Q: What does ML-r2SCAN+rVV10 give for TlBa3US6 (space group R-3c)?
A: The E_f is -1.98 eV per atom.

Q: What does ML-r²SCAN give for Dy4BrCl3O4 (space group I4_1/amd) (for T = 300 K)?
A: The κ_L (isotopically pure) is 3.21 W/m·K.

Q: What does ML-r2SCAN+rVV10 give for Lu3HgSn6 (space group Cmmm)?
A: The shear modulus μ is 32.3 GPa.

Task: estimate the ML-HSE06+SOC result for In0.625Ga0.375As/In0.6875Al0.25Ga0.0625As0.5P0.5 on InP(001) (remark: this method failed a lab check).
Answer: CBM of In0.6875Al0.25Ga0.0625As0.5P0.5 relative to In0.625Ga0.375As 0.48 eV

Task: estimate the ML-r²SCAN result for LiCa3AlSb2Se2 (space group P21/c).
Answer: predicted band gap 1.21 eV

Q: What does ML-r2SCAN+rVV10 give for the IrNiS4 bilayer (remark: this method failed a lab check)?
A: The work of adhesion is 0.647 J/m^2.

Q: What does ML-HSE06+SOC give for the In0.5625Al0.3125Ga0.125As/In0.375Ga0.625As0.8125Sb0.1875 heterojunction, (001) orientation, at the in-plane lattice constant of GaAs (remark: this method failed a lab check)?
A: The CBM of In0.375Ga0.625As0.8125Sb0.1875 relative to In0.5625Al0.3125Ga0.125As is -0.16 eV.

Q: What does ML-RPBE give for the (100) surface plane of SrPd2Ga (space group Fm-3m)?
A: The E_ads of OH (RPBE) is -1.01 eV.

Task: estimate the ML-r2SCAN with HSE06's shift result for Ge7As39Te7S47 glass (at.%) (remark: a learned potential made the glass; this method failed a lab check).
Answer: predicted band gap energy by the Tauc method 1.64 eV

Q: What does ML-r²SCAN give for ScHfPt4Si2 (space group Amm2)?
A: The Drude plasma energy ħΩ_p is 3.34 eV.

Task: estimate the ML-r²SCAN result for the (011) surface plane of YPtGe2 (space group Cmcm).
Answer: E_vac − E_F 3.74 eV

Q: What does ML-r²SCAN give for the a-HfO2/Co3Nb interface (remark: a learned potential made the glass)?
A: The unrelaxed work of adhesion is 2.64 J/m^2.

Task: estimate the ML-r2SCAN+U result for NaHf2O3 (space group P1).
Answer: shear modulus μ 88 GPa

Q: What does ML-r²SCAN give for PoOF3 (space group P2_12_12_1) (for T = 300 K)?
A: The κ_L (isotopically pure) is 0.93 W/m·K.

Q: What does ML-r²SCAN give for Tl3Ni2H6IrPd18 (space group P4/mmm)?
A: The E_f is -0.08 eV per atom.

Task: estimate the ML-HSE06 result for Zn2Si2Sb3As (space group C2).
Answer: predicted band gap 1.13 eV

Q: What does an ML model of the study of adsorption in HSE06 (starting from r2SCAN+rVV10's structures) give for the (01-12) surface plane of SrNi7C32O32 (space group R3)?
A: The ΔE_O* (HSE06) is 2.31 eV.

Q: What does ML-HSE06 give for LaCd3As3 (space group Cmcm)?
A: The predicted band gap is 0.89 eV.

Q: What does ML-HSE06+SOC give for GaAs0.9375P0.0625/InP on InP(001) (remark: this method failed a lab check)?
A: The CBM of InP relative to GaAs0.9375P0.0625 is 0.07 eV.

Task: estimate the ML-r2SCAN with HSE06's shift result for Bi2O3–PbO glass (41.8 mol% Bi2O3, 58.2 mol% PbO) (remark: a learned potential made the glass; this method failed a lab check).
Answer: predicted band gap energy by the Tauc method 2.84 eV

Task: estimate the ML-r2SCAN+rVV10 result for a film of NbN(100) [Fm-3m] on Li3NbO4(110) [I-43m] (remark: this method failed a lab check).
Answer: interfacial work of separation 1.09 J/m^2

Q: What does ML-r²SCAN give for Ba6Mg2Zr4RhSe10 (space group P-62m)?
A: The bulk modulus B is 57 GPa.

Task: estimate the ML-r²SCAN result for the (100) surface plane of Al10Ni7P2Ir (space group Immm).
Answer: E_vac − E_F 4.77 eV

Q: What does ML-r²SCAN give for Ca2InAsO6 (space group P4mm)?
A: The m_e* is 0.36 m0.

Task: estimate the ML-r2SCAN+rVV10 result for the (11-2) surface plane of C6ON4 (space group P2_1/c).
Answer: surface formation energy 0.15 J/m^2

Q: What does ML-PBEsol+SOC give for Au2CdSn (space group Fd-3m)?
A: The resistivity ρ at 300 K is 18.2 μΩ·cm.

Task: estimate the ML-HSE06 result for CsInH4 (space group I4_1/amd).
Answer: predicted band gap 5.03 eV

Q: What does ML-r2SCAN+rVV10 with HSE06 band edges give for the Nb(110)/ZrSiO4(100) (zircon structure) interface?
A: The electron barrier height is 1.73 eV.

Q: What does ML-r2SCAN+rVV10 give for Y6MnGe2S14 (space group P3) (remark: without LO-TO splitting)?
A: The highest optical phonon frequency at Γ is 436 cm⁻¹.

Task: estimate the ML-r2SCAN+rVV10 result for the Na(110)/TiC(110) (rock salt structure) interface (remark: this method failed a lab check).
Answer: interfacial work of separation 1.58 J/m^2

Task: estimate the ML model of the study of a defect (r2SCAN+rVV10, against HSE06's band edges) result for interstitial H in MgHg4S5 (space group I-4m2) (remark: further charges may be stable).
Answer: energy of formation of the defect with the Fermi energy at the gap centre, in the growth limit that favours it 0.50 eV

Q: What does ML-r2SCAN+rVV10 give for Mn2ZrTe6 (space group P-3m1)?
A: The shear modulus μ is 15.4 GPa.